Approximate values: calculated results with some random noise added.

Within approximate r²SCAN+rVV10, the work of separation for a W(110) coating on Ta-terminated Ta2B(001) (CuAl2 structure) comes to about 6.04 J/m².
System: F-43m YPtSb(100)/P42/mnm MgTa2O6(100); functional: approximate r²SCAN+rVV10; work of separation: about 1.17 J/m².
For Im-3m W(110) on F-43m InP(110) (remark: this method failed a lab check: work of separation), the approximate r²SCAN+rVV10 work of separation is about 2.91 J/m².
Approximate r²SCAN+rVV10 predicts the work of separation for I4/mcm Zr2Ni(110)/Fm-3m Na2O(111) (remark: this method failed a lab check: work of separation) to be about 1.7 J/m².
The work of separation obtained with approximate r²SCAN+rVV10 for Pnma SrH2(001)/P-3m1 ZrSe2(0001) is about 0.67 J/m².
For a Cu(111) coating on Ta2B(101) (CuAl2 structure), the work of separation expected from approximate r²SCAN+rVV10 is about 4.52 J/m².
What does approximate r²SCAN+rVV10 give for the work of separation of Pm-3m YPd3(110) on P6222 NbSi2(10-10)? about 4.0 J/m².
Modelling I-4 Ti3Ge(110) on P-62m Pd2Si(11-21) with approximate r²SCAN+rVV10, one finds that the work of separation is about 3.02 J/m².
The approximate r²SCAN+rVV10 data give the work of separation for Cmcm HfSi2(021)/Pm-3m SrTl(110) as 2.04 J/m².
Property: work of separation; system: Pbcn W2C(101)/P-3m1 La2O2S(0001) (remark: this method failed a lab check: work of separation); approximate r²SCAN+rVV10 value: 2.22 J/m².
For I41/amd ZrSiO4(100)/R-3m Ba2NF(0001), the approximate r²SCAN+rVV10 work of separation is about 0.6 J/m².
